Machine-learning estimates, not calculations

hexagonal CdS(10-10)/hexagonal LaBr<sub>3</sub>(10-10) junction
functional: surrogate r2SCAN+rVV10
work of separation: 0.3 J/m²

trigonal PtSe<sub>2</sub>(0001)/cubic LaMg<sub>2</sub>(111) junction
functional: surrogate r2SCAN+rVV10
work of separation: 2 J/m²

cubic Ir(100)/tetragonal MgF<sub>2</sub>(101) junction
functional: surrogate r2SCAN+rVV10
remark: this method failed a lab check: work of separation
work of separation: 0.7 J/m²

orthorhombic BaAg<sub>2</sub>(112)/orthorhombic FeAl<sub>3</sub>Si<sub>2</sub>(001) junction
functional: surrogate r2SCAN+rVV10
work of separation: 2.3 J/m²

orthorhombic Pt<sub>3</sub>Ge<sub>2</sub>(101)/orthorhombic Co<sub>2</sub>Si(100) junction
functional: surrogate r2SCAN+rVV10
work of separation: 3.8 J/m²

cubic Cu(100)/tetragonal Ta<sub>2</sub>B(001) junction
functional: surrogate r2SCAN+rVV10
work of separation: 4.3 J/m²

tetragonal MnPt(101)/cubic ZrIr<sub>3</sub>(100) junction
functional: surrogate r2SCAN+rVV10
work of separation: 4.7 J/m²

cubic NiSi<sub>2</sub>(110)/orthorhombic Ag<sub>2</sub>O<sub>3</sub>(010) junction
functional: surrogate r2SCAN+rVV10
remark: this method failed a lab check: work of separation
work of separation: 6.6 J/m²

hexagonal Ti<sub>3</sub>Al(0001)/hexagonal MoC(10-10) junction
functional: surrogate r2SCAN+rVV10
work of separation: 5.6 J/m²

monoclinic TaON(111)/monoclinic InTaO<sub>4</sub>(11-1) junction
functional: surrogate r2SCAN+rVV10
work of separation: 2.4 J/m²

P-3m1 La2O3(0001) on I41/a NbO2(100)
functional: surrogate r2SCAN+rVV10
work of separation: 1.9 J/m²

tetragonal MoO<sub>2</sub>(001)/tetragonal TiAl<sub>3</sub>(101) junction
functional: surrogate r2SCAN+rVV10
work of separation: 3.5 J/m²